{"compound": "Al₀.₅Ga₀.₅As₀.₆₂₅P₀.₃₇₅–GaAs₁₋ₓSbₓ (x = 0.1875) heterointerface on In₀.₁₂₅Ga₀.₈₇₅As(001)", "method": "ML-HSE06 + spin-orbit coupling", "remark": "this method failed a lab check", "valence-band offset (Al₀.₅Ga₀.₅As₀.₆₂₅P₀.₃₇₅ minus GaAs₀.₈₁₂₅Sb₀.₁₈₇₅) [eV]": -0.6}
{"compound": "TiMn on amorphous Al₂O₃", "method": "ML-r2SCAN meta-GGA", "remark": "a learned potential made the glass; this method failed a lab check", "effective gate work function φm,eff [eV]": 3.7}
{"compound": "La₂Au₄Ga₃ (001) surface", "space_group": "Cmce, No. 64", "method": "ML-GGA-PBEsol", "E_vac − EF [eV]": 3.9}
{"compound": "AlₓGa₁₋ₓN (x = 0.5)–In₀.₃₁₂₅Al₀.₁₈₇₅Ga₀.₅N heterointerface on GaN(0001)", "method": "ML-HSE06 + spin-orbit coupling", "remark": "this method failed a lab check", "conduction-band offset (In₀.₃₁₂₅Al₀.₁₈₇₅Ga₀.₅N minus Al₀.₅Ga₀.₅N) [eV]": -1.2}
{"compound": "PdPt₉Zn₂", "space_group": "P4/mmm, No. 123", "method": "ML-r2SCAN meta-GGA", "plasma frequency [eV]": 5.0}
{"compound": "GeAs₂", "space_group": "Pbam, No. 55", "system": "substitutional C on the As site", "method": "ML-r²SCAN+rVV10 with HSE06 band edges", "remark": "further charges may be stable", "(0/-) acceptor level above the valence band [eV]": 0.3}
{"compound": "monolayer SnSe₂ on an Ag(100) electrode", "method": "ML-r²SCAN+rVV10", "unrelaxed interfacial cleavage energy [J m-2]": 1.1}
{"compound": "Zn₀.₇₅Mg₀.₂₅O glass", "method": "ML-r²SCAN+rVV10", "remark": "a learned potential made the glass", "Young's modulus [GPa]": 94}